Calculated results with some random noise added

At the approximate DFT-HSE06 level, a Si-on-Hf antisite defect neighboring a substitutional P impurity at the Si site (SiHf–PSi) in hafnon (HfSiO$_{4}$) shows a binding energy (isolated defects minus complex) for neutral defects of 2.38 eV. At the approximate DFT-HSE06 level, a substitutional O impurity at the C site neighboring a substitutional B impurity at the Si site (OC–BSi) in 3C-SiC (F$\bar{4}$3m) shows a binding energy (isolated defects minus complex) for neutral defects of 3.97 eV. According to approximate DFT-HSE06, Mn on Ga's site next to interstitial F in wurtzite GaN (P63mc) (remark: Mn_Ga–F_i can rearrange into a lower defect; F_i can rearrange into a lower defect) has a binding energy (isolated defects minus complex) for (Mn$_\text{Ga}$-F$_\text{i}$)′′ formed from Mn$_\text{Ga}$′ + F$_\text{i}$′ of -0.64 eV. According to approximate DFT-HSE06, a substitutional Ti impurity at the Ga site neighboring a substitutional Li impurity at the Ga site (TiGa–LiGa) in monoclinic Ga$_{2}$O$_{3}$ has a binding energy (isolated defects minus complex) for (Li$_\text{Ga}$-Ti$_\text{Ga}$)$^{×}$ formed from Li$_\text{Ga}$′ + Ti$_\text{Ga}^{•}$ of 0.36 eV. According to approximate DFT-HSE06, a vacancy on the Ga sublattice neighboring a substitutional Zn impurity at the Ga site (VGa–ZnGa) in GaAs (remark: Zn_Ga–v_Ga can rearrange into a lower defect; v_Ga can rearrange into a lower defect) has a binding energy (isolated defects minus complex) for (Zn$_\text{Ga}$-V$_\text{Ga}$)′′′′ formed from Zn$_\text{Ga}$′ + V$_\text{Ga}$′′′ of -0.8 eV. At the approximate DFT-HSE06 level, B on Si's site next to Pt on Si's site in diamond cubic Si (Fd-3m) shows a binding energy (isolated defects minus complex) for (B$_\text{Si}$-Pt$_\text{Si}$)$^{×}$ formed from B$_\text{Si}$′ + Pt$_\text{Si}^{•}$ of 0.44 eV. At the approximate DFT-HSE06 level, a substitutional Sc impurity at the Al site neighboring a substitutional C impurity at the N site (ScAl–CN) in AlN (remark: C_N–Sc_Al(+4) may not be converged; C_N(+4) may not be converged) shows a binding energy (isolated defects minus complex) for (C$_\text{N}$-Sc$_\text{Al}$)$^{••••}$ formed from C$_\text{N}^{••••}$ + Sc$_\text{Al}^{×}$ of 0.3 eV.